Surrogate-model predictions

monoclinic HfO2 [P21/c], nearest-neighbour configuration of the Cd-on-Hf substitution and a vacancy left by a missing O atom | ML-HSE06 | fixed-charge binding energy for Cd_Hf(-2) + v_O(+2) → Cd_Hf–v_O(0): 1.9 eV
CuAu-I ordered InGaAs2 [P-4m2], 1NN complex of a single H interstitial with Al on the In sublattice, an ordered alloy | estimated HSE06 | binding energy, neutral complex from neutral partners: 0.07 eV
4H-SiC, Ge on Si's site next to Zr on Si's site | ML-estimated HSE06 | binding energy for all-neutral constituents: -0.04 eV
hexagonal GaN, complex of one Li atom in an interstitial position and the Mo-on-Ga substitution at nearest-neighbour separation | ML-predicted HSE06 | pair binding energy for a Fermi level at mid-gap: -0.29 eV
diamond cubic Si [Fd-3m], interstitial Si atom next to an extra Cr atom between lattice sites | ML-HSE06 | pair binding energy for a Fermi level at the conduction band's bottom: 2.23 eV
HfZrO4 [Pc], single Y atom replacing Zr and interstitial Cr side by side, an ordered alloy | estimated HSE06 | binding energy (positive if they attract) (between neutral defects): 3.53 eV
zinc-blende GaAs, 1NN complex of P substituting for Ga with substitutional As on the Ga site | ML-estimated HSE06 | association energy for As_Ga(0) + P_Ga(+1) → As_Ga–P_Ga(+1): 0.41 eV
alpha-Al2O3 [R-3c], Ca on the Al sublattice and the F-on-O substitution on neighbouring sites | estimated HSE06 | neutral binding energy: 8.02 eV
bixbyite In2O3, P on In's site next to P on O's site | estimated HSE06 | binding energy for E_F pinned at mid-gap: 0.35 eV
monoclinic ZrO2, extra Zr atom between lattice sites and Cl at a site normally held by O on neighbouring sites | ML-predicted HSE06 | binding energy (positive if they attract) (Cl_O(0) + Zr_i(-1) → Cl_O–Zr_i(-1)): 0.68 eV
α-quartz SiO2, one Li atom in place of a host Si atom and Te substituting for O on neighbouring sites | ML-HSE06 | binding energy of the complex formed via Li_Si(+1) + Te_O(+2) → Li_Si–Te_O(+3): 8.12 eV
2H-AlN, Be on Al's site next to Fe on Al's site | ML-HSE06 | binding energy of the complex formed via Be_Al(-1) + Fe_Al(-1) → Be_Al–Fe_Al(-2): -0.43 eV
InGaZnO4 [P2/m], N interstitial beside a Sc_Ga substitution, an ordered alloy | estimated HSE06 | binding energy (positive if they attract) (Fermi level at the valence band's top): 0.11 eV